Values estimated by a neural network for known or invented materials (not simulated directly):

| formula | space group | method | v_F,rms [×10⁵ m/s] |
|---|---|---|---|
| Ag1 Cu3 | Imma | ML-DFT (r2SCAN) | 11 |
| Hf2 Ir3 La18 Os4 | F-43m | ML-DFT (r2SCAN) | 1.6 |
| Cr1 Fe3 Ga6 Ir1 Ni2 | P1 | ML-DFT (r2SCAN) | 2.8 |
| Ru2Zn6Ga | C2/m | ML-DFT (r2SCAN) | 4.9 |